Estimates, from a fitted model

Columns: ML-estimated atomic volume [Å³ per atom]; ML-estimated Young's modulus [GPa]; ML-estimated ΔH_f [eV/atom]; ML-estimated Debye temperature θ_D [kelvin]
Ga2Ti3H6O12: 9.41, 140, -2.14, 557
Gd1.41Cu0.59Ru2O7 (space group Fd-3m): 11.62, 190, -2.02, 446
Au6H15In5.85Al0.15S5N (space group P-1): 16.08, 27, -0.14, 161
Cu2MoSO7 (space group P21/c): 12.67, 52, -1.40, 301
K2Ni3P3HO12: 12.06, 100, -2.14, 478
Eu3F2Te2TaO4: 18.14, 80, -2.98, 239
Nd5Ta2O12: 14.23, 180, -3.63, 409
Sb4PbO11 (space group R3): 12.56, 150, -1.53, 380